Neural-network predictions for materials that may not exist (not simulated directly)

* Ir9Au17Bi [Imm2]: ML-r2SCAN bulk elastic modulus 188 GPa
* trigonal CdAu2F8 [P31m, no. 157]: ML-HSE06 high-frequency dielectric constant ε∞ 2.62
* nowackiite (Cu6Zn3As4S12), nickel on the zinc site: ML-HSE06 (remark: further charges may be stable) acceptor level (0/−) above Ev 0.81 eV
* Hf2ZrZn4Sn4 [Immm]: ML-HSE06 estimated Eg 0.00 eV
* monoclinic Ba9RaSr2N6F6 [P21/c, no. 14]: ML-r2SCAN average electron effective mass 0.63 m0
* rhombohedral AuV3(PO4)6 [R3, no. 146]: ML-r2SCAN estimated Eg 1.51 eV
* indium arsenide–magnesium sulfide heterointerface, coherently strained to (001)-oriented InP: ML-HSE06 + spin-orbit coupling (remark: this method failed a lab check) VBO (InAs − MgS) 2.33 eV
* trigonal Zn3Au2Sc [P-3m1, no. 164]: ML-r2SCAN, from the Fermi surface mean plasma energy ħω_p 5.18 eV
* orthorhombic Na2GeBr4 [Pbam, no. 55]: ML-r2SCAN+rVV10 average electron effective mass 0.62 m0
* orthorhombic Cs7PWS9 [Pnma, no. 62]: ML-HSE06 + spin-orbit coupling hole effective mass 10.3 m0
* Ba0.5Ca0.5GeO3–lead titanate heterointerface, coherently strained to (001)-oriented SrTiO3: an ML model of a dielectric-dependent hybrid + spin-orbit coupling (remark: this method failed a lab check) CBO (PbTiO3 − Ba0.5Ca0.5GeO3) 1.50 eV
* orthorhombic Ge2TiPt3 [Immm, no. 71], (001) surface plane: ML-PBEsol γ_surf 1.27 J m-2